These calculated values have been blurred a little, so none is exact

At the approximate DFT-HSE06 level, V$_{\mathrm{O}}$-P$_{\mathrm{Si}}$ in zircon (ZrSiO$_{4}$) shows an E$_{b}$ (positive means attraction) for (P$_{\mathrm{Si}}$-V$_{\mathrm{O}}$)$^{+3}$ from P$_{\mathrm{Si}}^{+1}$ + V$_{\mathrm{O}}^{+2}$ of -0.68 eV.

According to approximate DFT-HSE06, P$_{\mathrm{N}}$-Fe$_{\mathrm{Ga}}$ in hexagonal GaN has an E$_{b}$ (positive means attraction) for (Fe$_{\mathrm{Ga}}$-P$_{\mathrm{N}}$)$^{+1}$ from Fe$_{\mathrm{Ga}}^{0}$ + P$_{\mathrm{N}}^{+1}$ of 1.07 eV.

At the approximate DFT-HSE06 level, Mg$_{\mathrm{B}}$-Be$_{\mathrm{B}}$ in c-BN shows an E$_{b}$ (positive means attraction) for E$_{F}$ at the CBM of -1.04 eV.

According to approximate DFT-HSE06, S$_{\mathrm{O}}$-Ge$_{\mathrm{Si}}$ in α-quartz SiO$_{2}$ in P3$_{2}$21, trigonal (remark: the host may rearrange around Ge_Si–S_O(-2)) has an E$_{b}$ (positive means attraction) for (Ge$_{\mathrm{Si}}$-S$_{\mathrm{O}}$)$^{-2}$ from Ge$_{\mathrm{Si}}^{-1}$ + S$_{\mathrm{O}}^{0}$ + e⁻ of 1.66 eV.

At the approximate DFT-HSE06 level, Ti$_{\mathrm{Al}}$-Mg$_{\mathrm{Al}}$ in sapphire (Al$_{2}$O$_{3}$) shows an E$_{b}$ (positive means attraction) for (Mg$_{\mathrm{Al}}$-Ti$_{\mathrm{Al}}$)$^{0}$ from Mg$_{\mathrm{Al}}^{-1}$ + Ti$_{\mathrm{Al}}^{+1}$ of 0.84 eV.

At the approximate DFT-HSE06 level, Ge on Zr's site next to N on O's site in monoclinic ZrO2 in P21/c (remark: the host may rearrange around N_O(+3)) shows an E$_{b}$ (positive means attraction) for (Ge$_{\mathrm{Zr}}$-N$_{\mathrm{O}}$)$^{+3}$ from Ge$_{\mathrm{Zr}}^{0}$ + N$_{\mathrm{O}}^{+3}$ of 2.38 eV.

At the approximate DFT-HSE06 level, Zr$_{\mathrm{La}}$-Ge$_{\mathrm{La}}$ in hexagonal La$_{2}$O$_{3}$ (remark: Ge_La–Zr_La(0) has rearranged away from the named sites; the host may rearrange around Ge_La–Zr_La(0)) shows an E$_{b}$ (positive means attraction) for (Ge$_{\mathrm{La}}$-Zr$_{\mathrm{La}}$)$^{0}$ from Ge$_{\mathrm{La}}^{-1}$ + Zr$_{\mathrm{La}}^{+1}$ of 0.44 eV.

At the approximate DFT-HSE06 level, As$_{\mathrm{Ge}}$-As$_{\mathrm{Ge}}$ in rutile GeO$_{2}$ in P4$_{2}$/mnm, tetragonal shows an E$_{b}$ (positive means attraction) for E$_{F}$ at the CBM of 0.32 eV.

According to approximate DFT-HSE06, O$_{\mathrm{i}}$-F$_{\mathrm{O}}$ in cubic Y$_{2}$O$_{3}$ in Ia$\bar{3}$, cubic (remark: F_O–O_i(-1) has rearranged away from the named sites) has an E$_{b}$ (positive means attraction) for (F$_{\mathrm{O}}$-O$_{\mathrm{i}}$)$^{-1}$ from F$_{\mathrm{O}}^{+1}$ + O$_{\mathrm{i}}^{-2}$ of 1.61 eV.

According to approximate DFT-HSE06, Sr$_{\mathrm{Hf}}$-N$_{\mathrm{O}}$ in o-HfO$_{2}$ in Pca2$_{1}$, orthorhombic has an E$_{b}$ (positive means attraction) for neutral defects of 2.56 eV.

At the approximate DFT-HSE06 level, Ga on Si's site next to interstitial Co in diamond cubic Si in Fd-3m shows an E$_{b}$ (positive means attraction) for neutral defects of 1.74 eV.

At the approximate DFT-HSE06 level, V$_{\mathrm{Zn}}$-Ag$_{\mathrm{Zn}}$ in zinc-blende ZnS in F$\bar{4}$3m, cubic (remark: the host may rearrange around Ag_Zn–v_Zn(0); Ag_Zn–v_Zn can rearrange into a lower defect) shows an E$_{b}$ (positive means attraction) for (Ag$_{\mathrm{Zn}}$-V$_{\mathrm{Zn}}$)$^{0}$ from Ag$_{\mathrm{Zn}}^{0}$ + V$_{\mathrm{Zn}}^{0}$ of 0.83 eV.

According to approximate DFT-HSE06, As on Ge's site next to P on Ge's site in diamond-cubic Ge in Fd-3m has an E$_{b}$ (positive means attraction) for (As$_{\mathrm{Ge}}$-P$_{\mathrm{Ge}}$)$^{+2}$ from As$_{\mathrm{Ge}}^{+1}$ + P$_{\mathrm{Ge}}^{+1}$ of -0.71 eV.

At the approximate DFT-HSE06 level, Se$_{\mathrm{P}}$-Mg$_{\mathrm{In}}$ in cubic InP in F$\bar{4}$3m, cubic shows an E$_{b}$ (positive means attraction) for E$_{F}$ at the CBM of 0.61 eV.

According to approximate DFT-HSE06, Si on Hf's site next to a vacancy of O in HfZrO4 in Pc (an ordered alloy) (remark: some electrons of Si_Hf(-2) may be the host's own) has an E$_{b}$ (positive means attraction) for (Si$_{\mathrm{Hf}}$-V$_{\mathrm{O}}$)$^{-2}$ from Si$_{\mathrm{Hf}}^{-2}$ + V$_{\mathrm{O}}^{0}$ of 1.11 eV.

According to approximate DFT-HSE06, Y$_{\mathrm{Hf}}$-B$_{\mathrm{Si}}$ in HfSiO$_{4}$ in I4$_{1}$/amd, tetragonal has an E$_{b}$ (positive means attraction) for (B$_{\mathrm{Si}}$-Y$_{\mathrm{Hf}}$)$^{0}$ from B$_{\mathrm{Si}}^{+1}$ + Y$_{\mathrm{Hf}}^{-1}$ of 1.16 eV.